# Approximate values from a learned model for known or invented materials (not first-principles results)

Rb2Ta2GaCo2P4 [Cmc21]; ML-DFT-r2SCAN; compression modulus 54 GPa
orthorhombic TiPd2Zn(1 1 1) surface [Pmmn, orthorhombic]; ML-DFT-r2SCAN; surface formation energy 1.76 J/m²